MgTi2SbPd12 in P4/mmm by ML-r²SCAN -> lowest plasma frequency 2.13 eV
HgW2Se2S2 in Pm, no. 6, evaluated at temperature T = 300 K by ML-r²SCAN -> lattice thermal conductivity (c) 0.91 W/(m K)
Y2PtAl6Si4 in R-3m, no. 166 by ML-r²SCAN -> reflectance (450 nm) 47.1 %
LaPtSb in P63/mmc, no. 194 by ML-r2SCAN+rVV10 -> universal anisotropy index 0.35
SrPdBi in P-6m2, no. 187 by ML-r²SCAN -> states at Fermi level 0.481 per eV per atom
CaCeBr6 in C2/c, no. 15 by ML-r2SCAN+rVV10 -> hole density of states mass 5.8 m_e
Ca2YMg6In3Sn2 in R3m by ML-PBEsol -> net moment 0.000 μB/atom
ordered Sr0.5Ca0.5O in P3121, no. 152 by ML-HSE06 -> reflectance below the gap 0.075